Surrogate-model predictions for possibly hypothetical materials:

crystal & symmetry & theory & plasma frequency [eV] \\
\hline
Nb₄Fe₂TcPt₉ & P3 & ML-DFT-r2SCAN & 2.27 \\
Ba₅Zn₄Te₆Ir₃Ru₂ & Cm & ML-DFT-r2SCAN & 1.76 \\
YAg6Zn6 & Immm & ML-DFT-r2SCAN & 5.08 \\
FeCo₃Pt₄ & Pmma & ML-DFT-r2SCAN & 5.25 \\
Ga₄Rh₁₅Sn & P4/mmm & ML-DFT-r2SCAN & 4.24 \\
ScFe₄Ag & F4̄3m & ML-DFT-r2SCAN & 3.66 \\
MgZn19CuAg6Au6 & P-3m1 & ML-DFT-r2SCAN & 6.43 \\
Ta₂Nb₆W & I4/mmm & ML-DFT-r2SCAN & 7.36 \\
Mo₃AlSi₄ & Pmmm & ML-DFT-r2SCAN & 3.79 \\
CaAu3Al2 & Pnma & ML-DFT-r2SCAN & 3.58 \\
LiAlPdSc & F-43m & ML-DFT-r2SCAN & 5.33 \\
ScCoPdGa & F-43m & ML-DFT-r2SCAN & 3.94 \\
Mn₇Al₂₇Fe₃Ni₆ & P3̄1m & ML-DFT-r2SCAN & 2.33 \\
Tl2AgPdF6 & I4/m & ML-DFT-r2SCAN & 1.83 \\
Ti2CuP & P21/m & ML-DFT-r2SCAN & 3.33 \\
Rh₄Zn₃Ga & P4/mmm & ML-DFT-r2SCAN & 6.34 \\